Estimates for ideal, clean interfaces

Within surrogate r2SCAN+rVV10, cubic NbRuSb (110) covered by fcc Cu (100) (remark: this method failed a lab check: work of separation) is found to have a W_sep of 3.05 J/m2.
Within surrogate r2SCAN+rVV10, orthorhombic CsPbBr₃ (010) covered by cubic NiAl (110) (remark: this method failed a lab check: work of separation) is found to have a W_sep of 0.56 J/m2.